Machine-learning estimates, not calculations

When the Ga_Hf substitutional defect in the first coordination shell of Hf occupying one O site in zircon-type HfSiO4 is calculated with ML-HSE06, the binding energy for Ga_Hf(-3) + Hf_O(-2) → Ga_Hf–Hf_O(-5) is 0.41 eV. We ran ML-HSE06 on interstitial sodium next to an oxygen interstitial in α-quartz SiO2 in P3221 (remark: shallow levels aren't counted) and found that its transition level above valence band (+1/0) is 2.76 eV. When Cd on Ga's site next to F on As's site in zinc-blende GaAs is calculated with ML-HSE06 (remark: shallow levels aren't counted), the CBM-referenced depth of ε(+1/-1) is 0.34 eV. We ran ML-predicted HSE06 on the As_O-Be_Al pair in theta-Al2O3 (remark: shallow levels aren't counted) and found that its transition level above valence band (+4/+2) is 0.8 eV. We ran ML-predicted HSE06 on P on the N site next to Si replacing a N atom in wurtzite GaN (remark: shallow levels aren't counted) and found that its depth of the +1/0 level below the CBM is 1.64 eV. We ran ML-predicted HSE06 on Fe on Sn's site next to Mn on Sn's site in rutile SnO2 and found that its binding energy (positive if they attract) (Fermi level at the valence band's top) is -0.67 eV. We ran ML-predicted HSE06 on a N_O substitution beside Ag at a Sn site in α-SnO in P4/nmm (remark: shallow levels aren't counted) and found that its ε(+1/0) referenced to the valence band edge is 0.1 eV. We ran surrogate HSE06 on one Nb atom in place of a host Zr atom with K at an interstitial site as its nearest neighbour in zircon (ZrSiO4) (remark: shallow levels aren't counted) and found that its 0/-2 ionization level above the VBM is 6.14 eV. When Cu on La's site next to Mo on La's site in hexagonal La2O3 is calculated with estimated HSE06, the binding energy of the complex formed via Cu_La(-2) + Mo_La(+1) → Cu_La–Mo_La(-1) is 0.63 eV. When one Ag atom in place of a host C atom directly beside interstitial Cl in C in Fd-3m is calculated with surrogate HSE06, the binding energy of the neutral pair is 4.89 eV. We ran ML-HSE06 on Ga on Y's site next to interstitial H in bixbyite Y2O3 and found that its binding energy for Ga_Y(0) + H_i(-1) → Ga_Y–H_i(-1) is 0.39 eV. We ran estimated HSE06 on La in place of one Hf atom paired with a Cr interstitial in polar orthorhombic HfO2 in Pca21 (remark: shallow levels aren't counted) and found that its transition level for -3/-4 relative to the VBM is 6.01 eV. When Mg substituting for Si next to Sn on the Si site in beta-Si3N4 is calculated with ML-estimated HSE06 (remark: shallow levels aren't counted), the transition level above valence band (+1/0) is 0.07 eV. When Sr in interstitial configuration carrying total charge +2 in zinc-blende CdTe is calculated with ML-estimated HSE06, the energy barrier for diffusion (excluding formation) is 1.02 eV. We ran ML-HSE06 on a nearest-neighbor pair of niobium replacing a zirconium atom and manganese replacing a zirconium atom in m-ZrO2 (remark: shallow levels aren't counted) and found that its +3/+2 ionization level above the VBM is 0.39 eV. When one Sn atom in place of a host Mg atom paired with Ga at a site normally held by Mg at nearest-neighbour distance in rock-salt MgO is calculated with estimated HSE06, the fixed-charge binding energy (q = +3) is -0.73 eV.